Machine-learning estimates for possibly hypothetical materials (not calculations):

ML-r²SCAN+rVV10 gives 29Ta₂O₅·37.4GeO₂·33.5SiO₂ glass (remark: a learned potential made the glass) a formation energy of -2.65 eV/atom.
ML-DFT-HSE06 gives La2MgPdO6 (R-3) a predicted band gap of 3.50 eV.